Values estimated by a neural network for possibly hypothetical materials

ML-DFT-r2SCAN run on Nb3Ge5 (P-4n2, #118) finished: reflectance (450 nm) = 52 %
ML-DFT-r2SCAN run on Ti2CoP (P21/m, #11) finished: reflectance (450 nm) = 50 %
ML-DFT-r2SCAN run on Sc3Au2 (P4/mbm, #127) finished: reflectance (450 nm) = 42 %
ML-DFT-r2SCAN run on Y2Rh5Ga4 (Fmmm, #69) finished: reflectance (450 nm) = 49 %
ML-DFT-r2SCAN run on Ca3CuZn8 (R3m, #160) finished: reflectance (450 nm) = 69 %
ML-DFT-r2SCAN run on Zr2Rh3Ir (P-3m1, #164) finished: reflectance (450 nm) = 52 %
ML-DFT-r2SCAN run on Th3La4Ti7 (C2/m, #12) finished: reflectance (450 nm) = 65 %
ML-DFT-r2SCAN run on Ta2IrSi (P42/n) finished: reflectance (450 nm) = 52 %
ML-r²SCAN+rVV10 run on CoV2Te6 (C2/m, #12) finished: reflectance (450 nm) = 44 %
ML-DFT-r2SCAN run on Sc2Pt4CuGe3 (P-4m2, #115) finished: reflectance (450 nm) = 46 %
ML-DFT-r2SCAN run on CaLaRh2Ge4 (Amm2) finished: reflectance (450 nm) = 41 %
ML-DFT-r2SCAN run on Mo2ZnIn6 (C2/m) finished: reflectance (450 nm) = 56 %
ML-DFT-r2SCAN run on Ba8PdIn2 (I4/mmm) finished: reflectance (450 nm) = 44 %
ML-DFT-r2SCAN run on Mn2CoB2 (Cmmm, #65) finished: reflectance (450 nm) = 48 %
ML-DFT-r2SCAN run on Y2Pd3Au4 (C2/m, #12) finished: reflectance (450 nm) = 46 %
ML-DFT-r2SCAN run on Nb5VCo6 (Immm, #71) finished: reflectance (450 nm) = 56 %